Estimates for ideal, clean interfaces

B13C2(01-12)/Bi2GeO5(100) interface by estimated r²SCAN+rVV10 (remark: this method failed a lab check: work of separation) -> work of separation (WoS) 3.5 J m-2
Cu3Au(111)/Fe3C(010) interface by estimated r²SCAN+rVV10 -> work of separation (WoS) 3.4 J m-2
Hf(10-10)/ZnF2(110) interface by estimated r²SCAN+rVV10 (remark: this method failed a lab check: work of separation) -> work of separation (WoS) 2.9 J m-2
film of Ce(001) on TaB(101) by estimated r²SCAN+rVV10 (remark: this method has passed no lab check, and failed one on pairs that react) -> interfacial cleavage energy 3.4 J m-2
Hf3Ge(100)/ZrB12(100) interface by estimated r²SCAN+rVV10 -> work of separation (WoS) 5.3 J m-2
ZrAl3(001)/HgF2(110) interface by estimated r²SCAN+rVV10 (remark: this method failed a lab check: work of separation) -> work of separation (WoS) 4 J m-2
Fm-3m Pt(111) on Fm-3m NaBr(100) by estimated r²SCAN+rVV10 (remark: this method failed a lab check: work of separation) -> work of separation (WoS) 0.7 J m-2
Mo2N(101)/Tl(10-10) interface by estimated r²SCAN+rVV10 -> work of separation (WoS) 2.4 J m-2
Cr3Si(110)/TmTl(111) interface by estimated r²SCAN+rVV10 -> work of separation (WoS) 3.2 J m-2
InP(110)/LiTa3O8(110) interface by estimated r²SCAN+rVV10 -> work of separation (WoS) 0.4 J m-2
Mo2C(010)/Co2B(110) interface by estimated r²SCAN+rVV10 -> work of separation (WoS) 5.2 J m-2
BaO(100)/CuAlS2(110) interface by estimated r²SCAN+rVV10 -> work of separation (WoS) 0.9 J m-2
AgCuS(001)/SrZn2P2(0001) interface by estimated r²SCAN+rVV10 -> work of separation (WoS) 1.2 J m-2
MoGe2(101)/TaSe3(001) interface by estimated r²SCAN+rVV10 -> work of separation (WoS) 1.4 J m-2
film of Mg(0001) on Mo-terminated SrMoO3(001) by estimated r²SCAN+rVV10 (remark: this method has passed no lab check, and failed one on pairs that react) -> interfacial cleavage energy 1.5 J m-2
Fm-3m NiO(100) on R-3m B6P(10-11) by estimated r²SCAN+rVV10 -> work of separation (WoS) 1.4 J m-2
NiB(010)/MgGeP2(100) interface by estimated r²SCAN+rVV10 (remark: this method failed a lab check: work of separation) -> work of separation (WoS) 1.8 J m-2
Zn(0001)/Ir3Si4(100) interface by estimated r²SCAN+rVV10 -> work of separation (WoS) 2.1 J m-2
I4/mmm VNi3(101) on Fddd TiSi2(001) by estimated r²SCAN+rVV10 -> work of separation (WoS) 4.6 J m-2
PtTe2(0001)/B(01-12) interface by estimated r²SCAN+rVV10 (remark: this method failed a lab check: work of separation) -> work of separation (WoS) 2 J m-2
InTe(111)/MnAl(001) interface by estimated r²SCAN+rVV10 -> work of separation (WoS) 1.8 J m-2
CuAu3(111)/Co2MnGe(100) interface by estimated r²SCAN+rVV10 -> work of separation (WoS) 3.2 J m-2
P6/mmm LaGa2(10-11) on P6/mmm TaB2(0001) by estimated r²SCAN+rVV10 -> work of separation (WoS) 3.1 J m-2
LaNi2(110)/AlN(10-10) interface by estimated r²SCAN+rVV10 (remark: this method failed a lab check: work of separation) -> work of separation (WoS) 2.3 J m-2
ThTe(111)/Ca4As2O(001) interface by estimated r²SCAN+rVV10 (remark: this method failed a lab check: work of separation) -> work of separation (WoS) 1.2 J m-2
P-421c Pd4Se(001) on Pm-3m Sr3SnO(110) by estimated r²SCAN+rVV10 -> work of separation (WoS) 2.3 J m-2
TiGa3(101)/Zn2PN3(100) interface by estimated r²SCAN+rVV10 (remark: this method failed a lab check: work of separation) -> work of separation (WoS) 1.7 J m-2
Sb2S3(101)/BaTe3(001) interface by estimated r²SCAN+rVV10 -> work of separation (WoS) 0.4 J m-2
Ga4GeO8(001)/AgInSe2(110) interface by estimated r²SCAN+rVV10 -> work of separation (WoS) 0.8 J m-2
Li(111)/Y2C(0001) interface by estimated r²SCAN+rVV10 -> work of separation (WoS) 1.2 J m-2
Na2O(110)/HgCdTe2(100) [zincblende (110)] interface by estimated r²SCAN+rVV10 -> work of separation (WoS) 0.7 J m-2
ZrW2(100)/ZnO(10-10) interface by estimated r²SCAN+rVV10 (remark: this method failed a lab check: work of separation) -> work of separation (WoS) 2.9 J m-2